Machine-learning estimates for materials that may not exist (not first-principles results):

ML-r²SCAN+rVV10 run on C8H5Mn2TaO8 in P-1 finished: log moment slope with log volume = 0.0
ML-DFT-r2SCAN run on BiMnNiSi2 in I-4m2 finished: log moment slope with log volume = 1.1
ML-r²SCAN+U run on CrSb3(PO4)4 in Pm finished: log moment slope with log volume = 0.0
ML-DFT-r2SCAN run on La2GaRu in P21/m finished: log moment slope with log volume = 3.9
ML-DFT-r2SCAN run on TmNiGa4 in Cmcm (remark: 4f moments left out) finished: log moment slope with log volume = 1.5
ML-DFT-r2SCAN run on Y8P7RuRh in I4/mmm finished: log moment slope with log volume = 2.2
ML-DFT-r2SCAN run on SrZr2Ni9 in R-3m finished: log moment slope with log volume = 3.2
ML-DFT-r2SCAN run on Nb2CoAl3 in P6_3/mmc finished: log moment slope with log volume = 2.7
ML-DFT-r2SCAN run on MnPd9Sn2 in P4/mmm finished: log moment slope with log volume = 0.3
ML-DFT-r2SCAN run on Gd3Sc8In13Co4Pd3 in C2 finished: log moment slope with log volume = 0.2
ML-DFT-r2SCAN run on Mn3Ni3Ge4Sb8 in Pnnm finished: log moment slope with log volume = 1.0
ML-DFT-r2SCAN run on Hf2Nb4V5Tc2Mo in P31m finished: log moment slope with log volume = 8.0